Al3Sc(111) on MoN(0001) (δ-MoN structure) by ML-r²SCAN+rVV10 (remark: this method failed a lab check) => separation work 3.60 J/m2